Machine-learning estimates for known or invented materials (not first-principles results).

In3Co4Ga (space group P-6m2) by ML-r2SCAN => localized surface plasmon resonance quality factor −ε_1/ε_2 at 633 nm 0.13